Surrogate-model predictions

HoRh(100) (Pm3̄m) covered by Ta₃Al₂C(100) (P4₁32)
functional: ML-estimated r²SCAN+rVV10
work of separation: 4.8 J/m²

Immm Sr2PdO3(001) on R-3m RbSmO2(10-11)
functional: ML-estimated r²SCAN+rVV10
work of separation: 0.5 J/m²

YB₂(101̄1) with an Al₃Sc(111) overlayer
functional: ML-estimated r²SCAN+rVV10
remark: this method has passed no lab check, and failed one on pairs that react
work of separation: 2.4 J/m²

P-6m2 WC(11-20) on P-31m CaSb2O6(10-11)
functional: ML-estimated r²SCAN+rVV10
remark: this method failed a lab check: work of separation
work of separation: 2.8 J/m²

HfGe₂(010) (Cmcm) covered by Rh(110) (Fm3̄m)
functional: ML-estimated r²SCAN+rVV10
work of separation: 5 J/m²

Fm-3m ThN(100) on Im-3m W(110)
functional: ML-estimated r²SCAN+rVV10
work of separation: 2.8 J/m²

CuGaS₂(103) (I4̄2d) covered by NdHg(111) (Pm3̄m)
functional: ML-estimated r²SCAN+rVV10
remark: this method failed a lab check: work of separation
work of separation: 2.3 J/m²

KSmS₂(0001) (R3̄m) covered by Zr₂Ni(211) (I4/mcm)
functional: ML-estimated r²SCAN+rVV10
remark: this method failed a lab check: work of separation
work of separation: 0.4 J/m²